Approximate values: calculated results with some random noise added.

We consider interfacial N-site Te in the Al0.25Ga0.75N/GaN(0001) heterostructure (incorporated dose: 2.85x10^14 at/cm2), for which the approximate r2SCAN meta-GGA impurity segregation energy (interface minus bulk GaN) is about 0.0 eV.
The approximate HSE06 hybrid DFT segregation energy relative to bulk germanium for Mg substituting for Ge or Si at the Ge/Si(111) heterointerface (incorporated dose: 1.95x10^14 at/cm2) is about 0.10 eV.
The approximate HSE06 hybrid DFT impurity segregation energy (interface minus bulk GaP) for H in an interfacial interstitial site of the GaP/Si(001) heterostructure (incorporated dose: 1.69x10^14 at/cm2) is about -0.38 eV.
The approximate r2SCAN meta-GGA functional places the impurity segregation energy (interface minus bulk GaN) for interfacial N-site As in the AlN/GaN(0001) heterostructure (incorporated dose: 0.71x10^14 at/cm2) at 0.03 eV.
Note that the approximate r2SCAN meta-GGA impurity segregation energy (interface minus bulk Si0.5Ge0.5) for a substitutional S impurity (Ge or Si site) at the Si0.5Ge0.5-on-Si(110) interface (incorporated dose: 1.19x10^14 at/cm2) (remark: the alloy is an ordered stand-in) is about 0.06 eV.
The approximate r2SCAN meta-GGA prediction for the impurity segregation energy (interface minus bulk InP) of magnesium substituted for gallium or indium at the interface between In0.5Ga0.5As and the InP(001) substrate (incorporated dose: 0.72x10^14 at/cm2) is -0.09 eV.
Based on approximate r2SCAN meta-GGA, the impurity segregation energy (interface minus bulk InP) for boron substituted for gallium or indium at the interface between In0.5Ga0.5As and the InP(001) substrate (incorporated dose: 0.72x10^14 at/cm2) is estimated at about -0.13 eV.
Density functional theory with approximate r2SCAN meta-GGA puts the impurity segregation energy (interface minus bulk In0.25Ga0.75N) for In0.25Ga0.75N on GaN(0001) with Cl incorporated interstitially at the interface (incorporated dose: 2.85x10^14 at/cm2) at -0.2 eV.
The value we adopt for the approximate HSE06 hybrid DFT segregation energy relative to bulk germanium of In in place of Ge or Si at the interface of Ge on Si(110) (1.59×10¹⁴ per cm²) is 0.06 eV.
Evaluating the segregation energy relative to bulk silicon for a substitutional Be impurity (Ge or Si site) at the Si0.5Ge0.5-on-Si(111) interface (incorporated dose: 1.95x10^14 at/cm2) (remark: the alloy is an ordered stand-in) with approximate HSE06 hybrid DFT gives about -0.58 eV.
